Estimated by a model fitted to DFT

1. Cu(100)/ZnTiO3(0001): ML-predicted r2SCAN+rVV10 (remark: this method failed a lab check: work of separation) W_sep 1.31 J m⁻²
2. RuB2(001)/BiCuS2(001): ML-predicted r2SCAN+rVV10 (remark: this method failed a lab check: work of separation) W_sep 1.94 J m⁻²
3. Re(10-11)/TaP(103): ML-predicted r2SCAN+rVV10 W_sep 4.51 J m⁻²
4. P-6m2 TaN(10-11) on Pnma Bi2S3(100): ML-predicted r2SCAN+rVV10 (remark: this method failed a lab check: work of separation) W_sep 2.67 J m⁻²